Rough figures, taken from calculations and perturbed at random.

The table lists the approximate r²SCAN+rVV10 with HSE06 band edges hole barrier from the lower sheet into the upper for PtO2 on HfS3 (remark: this method failed a lab check: barrier for holes) as 1.5 eV.
The approximate r2SCAN value of the metastable transition level above valence band (+3/+2) for Hf on Al's site next to N on O's site in rhombohedral LaAlO3 (R-3c) is 0.4 eV.
Our approximate HSE06 (Ansatz, unrelaxed) estimate of the shift of the electron barrier for Ga for Si in plane 3 (site 2, with 1 Ge and 3 Si as neighbours) at a contact of amorphous Ti0.50(Si,Ge)0.50 on Si0.5Ge0.5, sample 13 is about 0.41 eV.
Turning to crystalline PtTa/alumina, with 2 O/nm² at the interface (remark: a learned potential made the glass), the approximate r2SCAN unrelaxed work of separation amounts to 2.9 J/m².
For interstitial iron diffusion in rock-salt MgO (Fm-3m, no. 225, net charge 0, unpaired electrons: 2), we find the approximate HSE06 migration barrier (in all three dimensions) to be 0.3 eV.
Method: approximate r2SCAN; property: migration barrier (in all three dimensions); structure: silicon-vacancy-assisted migration of silicon-site carbon in diamond-cubic Si (Fd-3m, no. 227, singly negative, unpaired electrons: 1); value: 3.28 eV.
Approximate r2SCAN free energy of segregation to grain boundaries for rhenium in nickel at 450 K: -0.1 eV.
The approximate HSE06 number for the segregation energy (from the interior of AlN) of F_i at the AlN/GaN(0001) heterointerface (sheet concentration of 2.85×10¹⁴ atoms/cm²) is 0.3 eV.
Applied to a vacancy on the oxygen sublattice neighboring a hydrogen interstitial (V_O–H_i) in ZrSiO4 (I4_1/amd, no. 141), approximate HSE06 gives the transition level above valence band (-2/-3) as 5.90 eV.
